Surrogate-model predictions

Si, Cr on interstitial sites, q = 0, diamond-cubic by ML-r2SCAN → migration barrier 1.01 eV
α-Al2O3 in R-3c, Sc on Al's site next to interstitial Al by ML-HSE06 → fixed-charge binding energy for Sc_Al(0) + Al_i(+2) → Sc_Al–Al_i(+2) 0.91 eV
tetragonal SrTiO3, Fe_Ti-I_O complex by ML-predicted HSE06 (remark: shallow levels aren't counted) → transition level above valence band (+1/0) 1.01 eV
HfSiO4 in I41/amd, nearest-neighbor pair of a Na_i interstitial and an extra, interstitial hydrogen atom by surrogate HSE06 → energy released by the reaction H_i(-1) + Na_i(-1) → H_i–Na_i(-2) 0.24 eV